# Estimates from a network trained on simulations for known or invented materials (not first-principles results)

ML-r²SCAN predicts that Mn7B3S6 (P3m1) has an interband contribution to ε_2 at 3 eV of 9.
ML-r²SCAN+rVV10 predicts that Yb3TiAs5 (P63/mcm, hexagonal) has an interband contribution to ε_2 at 3 eV of 13.
ML-r²SCAN+rVV10 predicts that Ba4GaO2 (Cmcm) has an interband contribution to ε_2 at 3 eV of 4.6.
ML-r²SCAN predicts that MnZnCdAgTe4 (C222, orthorhombic) has an interband contribution to ε_2 at 3 eV of 5.0.
ML-r²SCAN+rVV10 gives V2Te8P3Pt3 (Immm, orthorhombic) an interband contribution to ε_2 at 3 eV of 16.
ML-r²SCAN gives Ba4CaMg5 (P4/mmm) an interband contribution to ε_2 at 3 eV of 5.4.
ML-r²SCAN predicts that Lu2Cu11GePd (Fmmm, orthorhombic) has an interband contribution to ε_2 at 3 eV of 10.
ML-r²SCAN+rVV10 predicts that In4GeSe5 (I4/mmm, tetragonal) has an interband contribution to ε_2 at 3 eV of 16.